ML estimates for possibly hypothetical materials (not calculations):

Q: What does ML-r2SCAN give for rhombohedral CrYF6 [R-3]?
A: The magnetic energy difference ΔE = E_other − E_FM (lowest-energy other order) is -1 meV per magnetic atom.

Task: estimate the ML-r2SCAN result for monoclinic Sr6Au2Cu [C2/m].
Answer: C66 11.3 GPa

Task: estimate the ML-r2SCAN+rVV10 result for monoclinic BiSc6Sb2Te3 [C2/m].
Answer: R(650 nm) 35.2 %

Task: estimate the ML-r2SCAN result for tetragonal GaZn2BaGe [I4mm].
Answer: resistivity–mean free path product along the best axis 16.2 ×10⁻¹⁶ Ω m²

Q: What does ML-r2SCAN give for cubic Ga3Si [Fm-3m]?
A: The R(550 nm) is 90.4 %.

Task: estimate the ML-r2SCAN+rVV10 with HSE06 band edges result for Pm-3m Sc3InN(100) on F-43m CdS(110) (remark: this method failed a lab check).
Answer: φ_Bp 2.15 eV

Q: What does ML-r2SCAN give for tetragonal Al4Mo3Ti9 [P4/mmm]?
A: The ρ is 5.30 g/cc.

Q: What does ML-r2SCAN give for monoclinic Os2GaSi2 [C2/m]?
A: The unscreened intraband plasma energy is 3.08 eV.

Task: estimate the ML-r2SCAN result for cubic Pd4CaSc [F-43m].
Answer: R(650 nm) 61.7 %

Q: What does ML-r2SCAN+U give for monoclinic W2Ni2NaO10H3 [C2/m]?
A: The electron density-of-states effective mass is 7.2 m_0.

Q: What does ML-r2SCAN give for hexagonal Rh2Ga3Nb3Ca [P6/mmm]?
A: The width of the hyperbolic region is 0.000 eV.

Task: estimate the ML-r2SCAN+rVV10 result for orthorhombic CuSrBa2 [Cmcm].
Answer: largest atom-resolved magnetic moment 0.053 Bohr magnetons